compound & symmetry & method & ρ × λ (best axis) [×10⁻¹⁶ Ω m²] \\
\hline
Sn₂CuCa & Pnma, #62 & ML-r2SCAN & 17.6 \\
Al₂NiPd₆ & P4₂/mnm, #136 & ML-r2SCAN & 15.1 \\
CrCo3NiRuO10 & P42nm & ML-r2SCAN+U & 94 \\
Al₂Nb₆Y₄Te₃Se₈ & P3̄m1, #164 & ML-r2SCAN & 44.5 \\
Zn₄Rh₅Ag & P4/mmm, #123 & ML-r2SCAN & 7.1 \\
HgGeSb₂ & Pnma, #62 & ML-r2SCAN+rVV10 & 84 \\
Si₅Zr & Amm2, #38 & ML-r2SCAN & 17.8 \\
Cr₂SrAs₂ & P3̄m1, #164 & ML-r2SCAN & 20.5 \\
Co₁₅Te₄As₁₂Rh₅ & I4/m, #87 & ML-r2SCAN & 19.5 \\
Ni₃Ge₂S₂ & R3̄m, #166 & ML-r2SCAN & 15.5 \\
GeHf4Te8 & R-3m & ML-r2SCAN+rVV10 & 25.3 \\
SnGa₅Zn₃Mg₁₆ & C2/m, #12 & ML-r2SCAN & 15.5 \\
Bi₃GaZn₂K₂ & Cmcm, #63 & ML-r2SCAN+rVV10 & 291 \\
Nb₃MgBa₂Ge₄ & P4̄m2, #115 & ML-r2SCAN & 23.6 \\
Ag3Al2Ge & Cmmm & ML-r2SCAN & 9.9 \\
Ta₁₄LaSiB₂₁ & P1̄, #2 & ML-r2SCAN+rVV10 & 16.1 \\